Surrogate-model predictions

Compound, Method, Remark, Work of separation [J/m2]
hexagonal CuScO₂(101̄0) deposited on cubic BP(111)A, surrogate r²SCAN+rVV10, -, 1.23
hexagonal Hf(0001) deposited on tetragonal RuO₂(100), surrogate r²SCAN+rVV10, -, 6.44
cubic TaIr₃(100) deposited on cubic ZrN(100), surrogate r²SCAN+rVV10, -, 3.62
orthorhombic SiSe₂(100) deposited on trigonal BaMg₂Bi₂(0001), surrogate r²SCAN+rVV10, -, 0.2
W(110) [Pm3̄n] deposited on cubic LaH₂(110), surrogate r²SCAN+rVV10, -, 2.24
Fm-3m VN(100) on Pm-3m TmAu(110), surrogate r²SCAN+rVV10, -, 2.15
Y₂Si₂O₇(111)/Tl(0001) interface, surrogate r²SCAN+rVV10, this method failed a lab check: a work of adhesion's change between two substrates, 0.49
cubic LaSe(100) deposited on tetragonal CuPN₂(101), surrogate r²SCAN+rVV10, this method failed a lab check: work of separation, 2.93